Estimates for ideal, clean interfaces

1. film of cubic CdSe(110) on tetragonal AlInAs2(100) [zincblende (110)]: ML-predicted r2SCAN+rVV10 work of separation 1.4 J/m²
2. film of cubic Si(110) on cubic SrTiO3(110): ML-predicted r2SCAN+rVV10 work of separation 1.7 J/m²
3. film of orthorhombic Ni2Si(001) on trigonal PtSe2(0001): ML-predicted r2SCAN+rVV10 work of separation 1.3 J/m²
4. film of orthorhombic Sr2SnS4(010) on rhombohedral BaTiF6(01-12): ML-predicted r2SCAN+rVV10 work of separation 0.6 J/m²
5. film of cubic Mo(110) on orthorhombic TiSi(001): ML-predicted r2SCAN+rVV10 work of separation 3.9 J/m²
6. film of cubic VRh3(111) on trigonal CaO2H2(0001): ML-predicted r2SCAN+rVV10 (remark: this method failed a lab check: work of separation) work of separation 0.8 J/m²
7. Ni2Si(210) with a Ce(001) overlayer: ML-predicted r2SCAN+rVV10 (remark: this method has passed no lab check, and failed one on pairs that react) work of separation 3.2 J/m²
8. film of cubic TiIr3(100) on trigonal Nd2O3(0001): ML-predicted r2SCAN+rVV10 (remark: this method failed a lab check: work of separation) work of separation 2 J/m²
9. P63/mcm Sc5Si3(0001) on P63mc ZnS(0001)A: ML-predicted r2SCAN+rVV10 (remark: this method failed a lab check: work of separation) work of separation 2.3 J/m²
10. film of hexagonal Cr2AlC(0001) on cubic Ta(100): ML-predicted r2SCAN+rVV10 work of separation 4.8 J/m²
11. RuSi(110) with a CuZn(110) overlayer: ML-predicted r2SCAN+rVV10 (remark: this method has passed no lab check, and failed one on pairs that react) work of separation 3 J/m²
12. film of cubic Nb(110) on cubic TiW(100) [bcc (100)]: ML-predicted r2SCAN+rVV10 work of separation 4 J/m²